The numbers that follow are not calculations or measurements: all are machine-learned estimates of what the specified method would give. Some random noise has been added.

ML-HSE06 | a complex of a silver-for-silicon substitution and a cadmium-for-silicon substitution (Ag_{Si}–Cd_{Si}) in zincblende Si₀.₅Ge₀.₅ (No. 216, ordered alloy structure) | binding energy of the complex (neutral pair from neutral constituents, positive if bound) | 0.70 eV
Based on ML-HSE06, the binding energy (positive if they attract) (between neutral defects) for a palladium–silicon defect pair (PdGe–SiGe) in α-quartz GeO2 (P3121, #152) is estimated at 0.91 eV.
Q: What is the ML-HSE06 total cluster binding energy for the vacancy-dopant cluster Se3MgV in α-germanium (remark: all defects neutral)? A: 7.8 eV.
Within ML-HSE06, the binding energy (positive if they attract) (between neutral defects) for interstitial Cl next to interstitial Ni in diamond-cubic Ge (Fd-3m) comes to 0.4 eV.
